Machine-learning estimates, not calculations

At the ML-estimated HSE06 level, Ti at a Ga site beside Sr on the Ga site in β-Ga2O3 (remark: shallow levels aren't counted) shows a 0/-1 level, VBM-referenced of 4.17 eV. At the ML-predicted HSE06 level, Te on O's site next to a vacancy of Si in α-quartz SiO2 (remark: shallow levels aren't counted) shows a -2/-4 level, VBM-referenced of 7.13 eV. At the estimated HSE06 level, interstitial Mn beside Zn substituting for Al in wurtzite AlN (remark: shallow levels aren't counted) shows a transition level above valence band (+2/+1) of 1.2 eV. According to ML-HSE06, a nearest-neighbor pair of a C atom occupying an O site and a Be_In substitution in bixbyite In2O3 (space group Ia-3) (remark: shallow levels aren't counted) has a location of ε(+5/+3) above the valence band edge of 1.94 eV.